Estimates from a network trained on simulations for known or invented materials (not simulated directly)

Calculations on Bi2ClKS3 (space group #194) with ML-DFT (r2SCAN) yield a formation energy of -0.91 eV per atom.

With an ML model of a learned potential, we obtain for amorphous Sr72As28 oxide a density of 4.30 g/cm³.

With ML-DFT (r2SCAN), we obtain for LaCuV2O7Br (space group P4/mmm) a bulk modulus of 88 GPa.

Calculations on amorphous W–Te–Se (6 at.% W, 45 at.% Te and 49 at.% Se) with ML-r2SCAN+rVV10 (remark: a learned potential made the glass) yield a Young's modulus of 17.1 GPa.

With ML-r2SCAN with HSE06's shift, we obtain for amorphous Si76B24 oxynitride with 19% N (remark: a learned potential made the glass; this method failed a lab check) a predicted Tauc gap of 5.83 eV.

With ML-DFT (r2SCAN), we obtain for the (0001) surface of Sc2SnN (space group R-3m) a surface energy of 1.63 J/m².

With ML-hybrid DFT (HSE06), we obtain for F incorporated on the O sublattice in K2LiO9Sb3 (space group #147) (remark: further charges may be stable) a transition level above valence band (+1/0) of 3.79 eV.

With ML-DFT (r2SCAN), we obtain for a single sulfur impurity atom in Au (space group #139) a heat of solution from its element of 1.42 eV.

Calculations on C10H9ClO2 (001) (space group #2) with ML-r2SCAN+rVV10 yield an ionization potential of 5.41 eV.

Calculations on MgCrF5 (space group C2/c) with ML-r2SCAN+U (remark: without LO-TO splitting) yield a highest zone-center phonon frequency of 668 cm⁻¹.

With ML-DFT (r2SCAN), we obtain for a largely disordered Zn3Nb/SiO2 stack (remark: a learned potential made the glass) a unrelaxed work of separation of 1.03 J/m².

With ML-DFT (r2SCAN), we obtain for V3PdC (space group C2/m) a plasma frequency of 2.17 eV.

Calculations on a pair of Cl_Mn and Mn_Cl antisite defects in ClF5Mn3 (space group #65) (charge: 0) with ML-r2SCAN+U yield an energy to exchange two nearby atoms of 3.78 eV.

Calculations on V3Pt deposited on ZnO(10-10) with ML-DFT (r2SCAN) yield an interface energy of 0.99 J/m².

With ML-r2SCAN+rVV10, we obtain for PaRb3S8 (space group #121) a mean electron effective mass of 13.2 electron masses.

With ML-r2SCAN with HSE06 band edges, we obtain for an O self-interstitial in Ba2DyNbO6 (space group #225) (in the growth limit that most favours this defect) (remark: further charges may be stable) a formation energy with Fermi level in mid gap of 2.07 eV.